The following values are all machine-learning estimates of the named functional's results, rather than calculations or measurements. Some random noise has been added.

Evaluating the interfacial work of separation (both surfaces relaxed, impurity retained by the one that binds it more strongly) for the Bi(0001)/TaN(10-10) (tungsten carbide type) interface after the addition of oxygen at a dose of 8.9e14 cm^-2 (remark: this method has passed no lab check, and failed one on pairs that react) with surrogate r²SCAN+rVV10 gives 0.9 J/m2.
For an interface holding hydrogen at 7.9 atoms per nm² between Bi(0001) and TaN(10-10) (tungsten carbide type) (remark: not checked against measurements), the relaxed separation work (lower of the values for leaving the impurity on the film or on the substrate) expected from surrogate r2SCAN is 0.1 J/m2.
Turning to Cr(110) bonded to sinoite-structured Si2N2O(010) with 8.1 atoms/nm² of oxygen in between (remark: this method failed its lab check), the surrogate r²SCAN+rVV10 relaxed separation energy per unit area amounts to about 1.9 J/m2.
If you need the impurity-modified work of separation for the interface between CoAl(110) and rhombohedral MoB2-structured MoB2(10-14) containing 0.67 ML of oxygen (remark: not checked against measurements), surrogate r2SCAN gives 0.92 J/m2.
For an interface holding oxygen at 0.71 monolayer coverage between TiAl(101) and CrB-structured TaB(111) (remark: this method has passed no lab check, and failed one on pairs that react), we find the surrogate r²SCAN+rVV10 impurity-modified work of separation to be about 1.51 J/m2.
Surrogate r2SCAN relaxed work of separation (impurity left on the energetically preferred surface) for a film of Os(0001) on Al2O3(0001) (corundum type) with silicon at 0.23 monolayer coverage at the interface (remark: not checked against measurements): about 1.32 J/m2.
Applied to the interface between Ag(111) and orthorhombic perovskite-structured LaGaO3(010) containing 7.7 atoms of sulfur per square nanometre (remark: not checked against measurements), surrogate r2SCAN gives the relaxed separation work as about 0.8 J/m2.
Surrogate r²SCAN+rVV10 predicts the interfacial work of separation (both surfaces relaxed, impurity retained by the one that binds it more strongly) for CuPd(110) deposited over 8.3 atoms/nm² of aluminum on In2O3(110) (bixbyite type) (remark: this method failed a lab check: a work of adhesion's change between two substrates) to be 3.3 J/m2.
Density functional theory with surrogate r²SCAN+rVV10 puts the film-substrate work of separation (including relaxation, with the impurity remaining on the surface where it is more stable) for Mo(110) on β-YF3-structured YF3(010) with carbon at a dose of 4.8e14 cm^-2 between them (remark: this method failed a lab check: a work of adhesion's change between two substrates) at 0.5 J/m2.
For the Cu(111)/scheelite-structured HfGeO4(001) boundary decorated with an amount of boron equivalent to 1/3 ML (remark: this method failed a lab check: a work of adhesion's change between two substrates), the relaxed interfacial work of separation at the surrogate r²SCAN+rVV10 level of theory is about 1.2 J/m2.
Note on Pb(001) on N-ended antiperovskite-structured Ti3AlN(001) with boron at 1.64 monolayer coverage where the two meet (remark: not checked against measurements): interfacial work of separation (both surfaces relaxed, impurity retained by the one that binds it more strongly) with surrogate r2SCAN is about 1.3 J/m2.
Applied to the Sb(0001)/fluorite-structured CoSi2(110) stack with carbon at a coverage of 0.43 ML between the layers (remark: this method has passed no lab check, and failed one on pairs that react), surrogate r²SCAN+rVV10 gives the relaxed work of adhesion as 1.3 J/m2.
Estimated film-substrate work of separation (including relaxation, with the impurity remaining on the surface where it is more stable) for Os(0001) bonded to B-ended aluminium diboride-structured NbB2(0001) with 6.9e14 atoms/cm² of hydrogen in between (remark: this method has passed no lab check, and failed one on pairs that react) (surrogate r²SCAN+rVV10): 2.8 J/m2.
This section concerns the Sn(100)/FeB-structured TiSi(001) junction incorporating an amount of sulfur equivalent to 1.12 ML (remark: not checked against measurements), whose interfacial work of separation in surrogate r2SCAN is 0.2 J/m2.
For Ga(010) on TiO2(110) (rutile type) with a sheet density of 3.5e14 silicon atoms per cm² between them (remark: this method failed a lab check: a work of adhesion's change between two substrates), the surrogate r²SCAN+rVV10 relaxed separation work is about 1.1 J/m2.
Surrogate r²SCAN+rVV10 relaxed separation work (lower of the values for leaving the impurity on the film or on the substrate) for the Rh(001)/ZrO2(100) (polar orthorhombic hafnia type) interface after the addition of oxygen at an areal density of 3.9 nm^-2 (remark: this method failed a lab check: a work of adhesion's change between two substrates): 2.0 J/m2.
The surrogate r2SCAN functional places the work of separation for a film of W(110) on rock salt-structured HfC(001) with oxygen at 1.00 monolayer coverage at the interface (remark: not checked against measurements) at 0.27 J/m2.
